Please note that all values here are machine-learned estimates of the indicated method's results, not actual calculations or measurements. Some random noise has been added.

For reference, the surrogate HSE06 E_bind (neutral defects, isolated defects minus complex) for H on Te's site next to Se on Te's site in ZnTe (F-43m) is 0.2 eV.
Modelling a pair of adjacent defects in 1L MoTe2 comprising one lanthanum atom in place of a host Te atom and an extra carbon atom on the monolayer with surrogate HSE06, one finds that the binding energy (cost of moving the two defects far apart, all species neutral) is 1.7 eV.
If surrogate HSE06 is used for As on N's site next to interstitial Cl in h-BN (P63/mmc), the resulting association energy (> 0 is attractive) for neutral pair from neutral constituents is 1.7 eV.
For the manganese–manganese complex (Mn_i–Mn_i) in zinc selenide, we find the surrogate HSE06 binding energy Eb (positive means attraction) for neutral defects to be 2.2 eV.
Note on the V_Ga–Ni_i complex in wurtzite gallium nitride: pair binding energy (energy cost of separating the pair) for neutral pair from neutral constituents with surrogate HSE06 is about 6.96 eV.
For the binding energy (drop in energy from two distant neutral defects to one neutral pair) of a single tellurium atom replacing Se and an added nickel atom on top of the layer side by side in 1L WSe2, surrogate HSE06 yields 0.68 eV.
Property: binding energy (positive if they attract) (between neutral defects); system: a vacancy of Sr next to interstitial Au in tetragonal SrTiO3 (I4/mcm); surrogate HSE06 value: about 3.6 eV.
For Mn at an interstitial site adjacent to Re replacing In in Ga1 In1 O4 Zn1 (P2/m, No. 10, ordered arrangement of the alloy atoms), the binding energy (positive if they attract) (between neutral defects) expected from surrogate HSE06 is about 1.63 eV.
For the binding energy E_b for neutral pair from neutral constituents (> 0 is attractive) of P on O's site next to interstitial Cu in rhombohedral LaAlO3 (R-3c), surrogate HSE06 yields 4.2 eV.
The surrogate HSE06 value of the complex binding energy (positive if bound) for neutral pair from neutral constituents for Na at an interstitial site neighboring Al at an interstitial site in cubic SZn is 1.24 eV.
If surrogate HSE06 is used for Ru on Ti's site next to interstitial Al in anatase TiO2 (I41/amd), the resulting complex binding energy (energy cost of separating the pair) for neutral pair from neutral constituents is about 3.2 eV.
The surrogate HSE06 Eb for neutral defects (> 0 is attractive) for the complex formed by Ag on the In site and Hf on the In site in InGaZnO4 (P2/m, an ordered alloy) is 1.85 eV.
With the surrogate HSE06 functional, the binding energy (positive if they attract) (between neutral defects) for interstitial Co next to interstitial Mn in zinc-blende GaP (F-43m) works out to 1.5 eV.
With exchange and correlation described by surrogate HSE06, the association energy (positive = bound) for neutral pair from neutral constituents for P on Zn's site next to interstitial Ta in zinc-blende ZnSe (F-43m) is about 3.46 eV.
Surrogate HSE06 predicts the neutral-state binding energy for one silicon atom in place of a host W atom and gold at a site normally held by W in adjacent positions in the 1L WS2 lattice to be about 1.54 eV.
The table lists the surrogate HSE06 pair binding energy (neutral defects, energy released on pairing) for Zr replacing Al complexed with a vanadium interstitial in rhombohedral LaAlO3 (R-3c, rhombohedral) as 0.8 eV.
Modelling F$_{i}$-Br$_{O}$ in alpha-quartz SiO$_2$ (P3$_2$21) with surrogate HSE06, one finds that the association energy (neutral pair from neutral constituents, positive = bound) is 5.11 eV.
Estimated binding energy (energy cost of separating the pair) for neutral pair from neutral constituents for the vacancy–Ni complex (V(Ga)–Ni(i)) in zinc-blende gallium(III) phosphide (surrogate HSE06): 4.7 eV.
